Estimates for ideal, clean interfaces

Task: estimate the ML-estimated r2SCAN+rVV10 result for the RbGeI3(110)/SnO2(100) interface.
Answer: work of separation 0.58 J/m^2

Task: estimate the ML-estimated r2SCAN+rVV10 result for Al(111) on TaN-ended Ta2N(10−11) (ε-Fe2N structure) (remark: this method has passed no lab check, and failed one on pairs that react).
Answer: work of separation 2.37 J/m^2

Task: estimate the ML-estimated r2SCAN+rVV10 result for the WTe2(001)/cubic CuI(100) interface (remark: this method failed a lab check: work of separation).
Answer: work of separation 0.31 J/m^2

Task: estimate the ML-estimated r2SCAN+rVV10 result for the RbF(100)/BaH2(100) interface.
Answer: work of separation 0.42 J/m^2

Task: estimate the ML-estimated r2SCAN+rVV10 result for P63/mmc NiAs(10-10) on I4/mmm Sr2TiO4(110) (remark: this method failed a lab check: work of separation).
Answer: work of separation 0.45 J/m^2

Q: What does ML-estimated r2SCAN+rVV10 give for R-3m YOF(0001) on R-3c Ga2O3(0001)?
A: The work of separation is 0.53 J/m^2.

Q: What does ML-estimated r2SCAN+rVV10 give for the Rh2S3(010)/MgRh2O4(110) interface?
A: The work of separation is 2.18 J/m^2.

Q: What does ML-estimated r2SCAN+rVV10 give for the Bi(0001)–SnO2-ended BaSnO3(001) interface (remark: this method failed a lab check: a work of adhesion's change between two substrates)?
A: The work of separation is 0.7 J/m^2.

Task: estimate the ML-estimated r2SCAN+rVV10 result for the LiGa(111)/NiTe2(0001) interface.
Answer: work of separation 0.89 J/m^2

Q: What does ML-estimated r2SCAN+rVV10 give for the Cu(110)/Ti9Se2(010) interface?
A: The work of separation is 2.44 J/m^2.

Task: estimate the ML-estimated r2SCAN+rVV10 result for the Al(110)/ZrB2(11-20) interface.
Answer: work of separation 3.1 J/m^2

Q: What does ML-estimated r2SCAN+rVV10 give for the monoclinic HfZrO4(001) [ferroelectric hafnia (100)]/ferroelectric orthorhombic HfO2(110) interface?
A: The work of separation is 2.37 J/m^2.

Task: estimate the ML-estimated r2SCAN+rVV10 result for the Ag(111)–HfSi2(111) interface (remark: this method has passed no lab check, and failed one on pairs that react).
Answer: work of separation 2 J/m^2

Task: estimate the ML-estimated r2SCAN+rVV10 result for the Sr(10-11)/CaCd2As2(10-11) interface (remark: this method failed a lab check: work of separation).
Answer: work of separation 1.44 J/m^2

Q: What does ML-estimated r2SCAN+rVV10 give for I4/mcm Ta2Ni(101) on Fm-3m HfC(100)?
A: The work of separation is 3.46 J/m^2.

Q: What does ML-estimated r2SCAN+rVV10 give for the MgAl2O4(111)/Ca3V2O8(11-2) interface?
A: The work of separation is 2.07 J/m^2.

Task: estimate the ML-estimated r2SCAN+rVV10 result for the ScPt(110)/Sn(101) interface.
Answer: work of separation 2.02 J/m^2

Q: What does ML-estimated r2SCAN+rVV10 give for the YB4(100)/Rb2TeCl6(111) interface (remark: this method failed a lab check: work of separation)?
A: The work of separation is 1.12 J/m^2.

Q: What does ML-estimated r2SCAN+rVV10 give for the ZrRh3(100)/HfS3(001) interface (remark: this method failed a lab check: work of separation)?
A: The work of separation is 2.13 J/m^2.

Q: What does ML-estimated r2SCAN+rVV10 give for P6/mmm NbB2(10-11) on P42/nmc ZrO2(100) (remark: this method failed a lab check: work of separation)?
A: The work of separation is 1.52 J/m^2.

Q: What does ML-estimated r2SCAN+rVV10 give for the LaPb3(110)/hexagonal NbN(10-12) interface?
A: The work of separation is 2.36 J/m^2.

Task: estimate the ML-estimated r2SCAN+rVV10 result for the SiTe2(0001)/RbCl(110) interface (remark: this method failed a lab check: work of separation).
Answer: work of separation 0.21 J/m^2

Q: What does ML-estimated r2SCAN+rVV10 give for Pnma Ir2Si(001) on Cmcm ZrGe2(001)?
A: The work of separation is 3.36 J/m^2.

Q: What does ML-estimated r2SCAN+rVV10 give for the ScGe2(001)/Mn3Ga(001) interface?
A: The work of separation is 2.83 J/m^2.

Q: What does ML-estimated r2SCAN+rVV10 give for the Sb(0001)/YB12(100) interface?
A: The work of separation is 0.97 J/m^2.

Q: What does ML-estimated r2SCAN+rVV10 give for the PaAs2(001)/ZnGa2Te4(001) interface (remark: this method failed a lab check: work of separation)?
A: The work of separation is 0.74 J/m^2.

Task: estimate the ML-estimated r2SCAN+rVV10 result for the In(110)/SrSb2O6(10-12) interface (remark: this method failed a lab check: work of separation).
Answer: work of separation 1.28 J/m^2

Task: estimate the ML-estimated r2SCAN+rVV10 result for the AgInO2(01-12)/Ca4Sb2O(001) interface.
Answer: work of separation 1.07 J/m^2

Task: estimate the ML-estimated r2SCAN+rVV10 result for the Hf2Si(101)/TaMoN(001) interface.
Answer: work of separation 2.15 J/m^2

Q: What does ML-estimated r2SCAN+rVV10 give for the CuCrO2(1-102)/CaO(100) interface?
A: The work of separation is 0.85 J/m^2.

Q: What does ML-estimated r2SCAN+rVV10 give for the Bi2O3(10-1)/Au2O3(110) interface?
A: The work of separation is 1.31 J/m^2.

Q: What does ML-estimated r2SCAN+rVV10 give for Pm-3m TbHg(111) on P3121 BeF2(10-10) (remark: this method failed a lab check: work of separation)?
A: The work of separation is 1.35 J/m^2.